ML estimates for known or invented materials

ML-r²SCAN run on La4Bi3O10 (space group I4/mmm), (001) surface finished: surface energy = 0.29 J m⁻²
ML-r2SCAN+rVV10 run on B6O(10-11) covered by rhombohedral CuAlO2(01-12) (remark: this method failed a lab check) finished: work of interfacial separation = 1.99 J m⁻²
ML-r²SCAN run on monoclinic Sn2BaF6(100) surface (space group C2/c) finished: surface energy = 0.14 J m⁻²
ML-r²SCAN run on trigonal GaCu6Y2 (space group P-3m1), neutral copper vacancy, Cu-rich limit finished: ΔEf = 0.65 eV
ML-r²SCAN run on cubic Mo (molybdenum) (space group Im-3m), As in dilute solid solution finished: solution energy E_sol (elemental solute reference) = 0.46 eV
ML-GW (G0W0@r2SCAN) run on orthorhombic CuNaTe (space group Pnma) finished: estimated energy gap = 1.48 eV
ML-r2SCAN+rVV10 run on monoclinic Bi2CdTiRhMg(110) surface (space group Cc) finished: surface energy = 0.96 J m⁻²
ML-r²SCAN run on amorphous Si0.85Sc0.09Mg0.06Ox (remark: a learned potential made the glass) finished: energy of formation (E_form) = -2.97 eV/atom
ML-HSE run on orthorhombic CuBa2F6(110) surface (space group Cmce), from the bulk band edges finished: VBM depth below vacuum = 7.02 eV
ML-r²SCAN run on orthorhombic PtAlCuS4 (space group Imma) finished: effective hole mass = 1.13 m_e
ML-r²SCAN run on ZnGa2SiO6 (space group Aem2) finished: shear modulus of elasticity = 50 GPa
ML-HSE06 on a learned potential's paths run on tetragonal ZnCdSe2 (space group P-4m2), zinc vacancy (V_{Zn}) diffusion, ion charge: 2, path: the easiest finished: migration energy ΔEm = 1.31 eV
ML-r2SCAN+rVV10 with HSE06 band edges run on ZnO(10-10) with a TlCl(110) overlayer finished: valence band offset Ev(TlCl) − Ev(ZnO) = 0.45 eV
ML-HSE run on rhombohedral CeSrP2 (space group R-3m) finished: estimated energy gap = 1.31 eV
ML-r²SCAN run on Y8In25SbRh7 (space group P4/mmm) finished: estimated energy gap = 0.00 eV
ML-r²SCAN run on trigonal Tl3CoTe6 (space group P-31m) finished: estimated energy gap = 0.00 eV